Estimated by a model fitted to DFT

Q: What does surrogate r2SCAN+rVV10 give for a Fe3Al(110) (Fm-3m)/ScAl3(110) (Pm-3m) junction?
A: The work of separation is 3.4 J m-2.

Task: estimate the surrogate r2SCAN+rVV10 result for a Ba3SnO(100) (Pm-3m)/ZnGeAs2(100) (I-42d) junction (remark: this method failed a lab check: work of separation).
Answer: work of separation 1.7 J m-2

Task: estimate the surrogate r2SCAN+rVV10 result for a NaF(100) (Fm-3m)/TlInSe2(110) (I4/mcm) junction.
Answer: work of separation 0.3 J m-2

Q: What does surrogate r2SCAN+rVV10 give for P63/mmc Co(0001) on P-31m SrSb2O6(11-20) (remark: this method failed a lab check: work of separation)?
A: The work of separation is 2.4 J m-2.

Task: estimate the surrogate r2SCAN+rVV10 result for P-6m2 WC(10-10) on R-3 CrGeTe3(0001) (remark: this method failed a lab check: work of separation).
Answer: work of separation 0.5 J m-2

Task: estimate the surrogate r2SCAN+rVV10 result for a ScB12(100) (Fm-3m)/ZnSnAs2(100) (I-42d) junction (remark: this method failed a lab check: work of separation).
Answer: work of separation 1.3 J m-2

Task: estimate the surrogate r2SCAN+rVV10 result for Fm-3m Al(111) on R-3m RbTmO2(10-14) (remark: this method failed a lab check: work of separation).
Answer: work of separation 1 J m-2

Task: estimate the surrogate r2SCAN+rVV10 result for a TaN(10-11) (P-62m)/Pt(110) (Fm-3m) junction.
Answer: work of separation 4 J m-2